# Predictions of a model fitted to DFT for materials that may not exist (not calculations)

[ML-r²SCAN+rVV10 with HSE06 band edges] pyrochlore Ca₂Nb₂O₇(110)/SiC(111)B (F4̄3m) heterostructure, fit 3: valence offset (film less substrate) = -1.4 eV
[ML-r²SCAN+rVV10 with HSE06 band edges] tetragonal MnF₂(100)/monoclinic Al₂O₃(100) heterostructure: valence offset (film less substrate) = 0.9 eV
[ML-r²SCAN+rVV10 with HSE06 band edges] tetragonal MgF₂(100)/cubic ErNiSb(110) heterostructure (remark: 4f levels left out): valence offset (film less substrate) = -7.2 eV
[ML-r²SCAN+rVV10 with HSE06 band edges] cubic CuBr(110)/cubic BaO(100) heterostructure: valence offset (film less substrate) = 0.0 eV
[ML-r²SCAN+rVV10 with HSE06 band edges] cubic SiGe(110)/tetragonal Cu₂ZnGeS₄(001) heterostructure: valence offset (film less substrate) = 0.4 eV
[ML-r²SCAN+rVV10 with HSE06 band edges] R-3 CaSnO3(01-12) on C2/c BiVO4(110), fit 2: valence offset (film less substrate) = -0.8 eV
[ML-r²SCAN+rVV10 with HSE06 band edges] pyrochlore Lu₂Sn₂O₇(110)/tetragonal AgAlS₂(110) heterostructure: valence offset (film less substrate) = -1.6 eV
[ML-r²SCAN+rVV10 with HSE06 band edges] cubic MgSe(100)/rhombohedral Sb₂Te₃(0001) heterostructure, fit 2: valence offset (film less substrate) = -0.6 eV
[ML-r²SCAN+rVV10 with HSE06 band edges] hexagonal WS₂(0001)/monoclinic YTaO₄(010) heterostructure: valence offset (film less substrate) = 3.2 eV
[ML-r²SCAN+rVV10 with HSE06 band edges] Fm-3m BaF2(110) on F-43m ZnTe(110), fit 2: valence offset (film less substrate) = -4.9 eV
[ML-r²SCAN+rVV10 with HSE06 band edges] Pm-3m CsPbBr3(110) on P21/c As2Se3(010): valence offset (film less substrate) = 0.6 eV
[ML-r²SCAN+rVV10 with HSE06 band edges] rhombohedral RbHoS₂(0001)/orthorhombic CaTiO₃(001) heterostructure (remark: 4f levels left out): valence offset (film less substrate) = 3.5 eV